- Immm Ti3B4 (001)/R-3m CuGaO2 (01-12) contact: ML-r²SCAN+rVV10 with HSE06 band edges (remark: this method failed a lab check) n-SBH 0.6 eV
- amorphous Ti61W22Al17 oxide: ML-r²SCAN+rVV10 (remark: a learned potential made the glass) modulus of elasticity 91 GPa
- Fm-3m Ba2MgWO6 (100) with a Fm-3m TaN (100) overlayer: ML-r²SCAN+rVV10 (remark: this method failed a lab check) work of separation per unit area 2.0 J/m^2
- HfZr2Co18Ge18 [P4/mmm], (001) surface: ML-DFT (r2SCAN) workfunction 4.8 eV